Estimates for ideal, clean interfaces

Calculations on tin(100) (I41/amd)/NiMnSb(110) (F-43m) with ML-predicted r2SCAN+rVV10 yield a work of separation of 1.51 J m-2.
Calculations on Pnma Nb2C(100) on P21/c Co2Al9(011) with ML-predicted r2SCAN+rVV10 yield a work of separation of 4.06 J m-2.
With ML-predicted r2SCAN+rVV10, we obtain for AuZn(110) (Pm-3m)/AlInP2(100) (P-4m2) [zincblende (110)] (remark: this method failed a lab check: work of separation) a work of separation of 1.59 J m-2.
With ML-predicted r2SCAN+rVV10, we obtain for beryllium telluride (110) (F-43m)/silicon nitride (10-10) (P31c) a work of separation of 1.91 J m-2.
Calculations on CoPt(100) (P4/mmm)/hafnium pentatelluride (021) (Cmcm) with ML-predicted r2SCAN+rVV10 yield a work of separation of 1.83 J m-2.
With ML-predicted r2SCAN+rVV10, we obtain for SrAg5(10-10) (P6/mmm)/Ni2In3(0001) (P-3m1) a work of separation of 1.89 J m-2.
Calculations on C2/m NbTe2(20-1) on P4/mmm PdHg(110) with ML-predicted r2SCAN+rVV10 yield a work of separation of 0.91 J m-2.
Calculations on P6/mmm ZrB2(10-11) on R-3 Te4O9(0001) with ML-predicted r2SCAN+rVV10 (remark: this method failed a lab check: work of separation) yield a work of separation of 2.45 J m-2.
With ML-predicted r2SCAN+rVV10, we obtain for holmium(0001) (P63/mmc)/CsCuO(110) (Cmcm) (remark: this method failed a lab check: work of separation) a work of separation of 0.85 J m-2.
With ML-predicted r2SCAN+rVV10, we obtain for Hg3S2Cl2(100) (I213)/RbPrSe2(10-14) (R-3m) a work of separation of 0.77 J m-2.
With ML-predicted r2SCAN+rVV10, we obtain for YZn(100) (Pm-3m)/RbTmS2(10-14) (R-3m) (remark: this method failed a lab check: work of separation) a work of separation of 1.48 J m-2.
With ML-predicted r2SCAN+rVV10, we obtain for zirconium silicon sulfide (001) (P4/nmm)/terbium(10-10) (P63/mmc) a work of separation of 2.13 J m-2.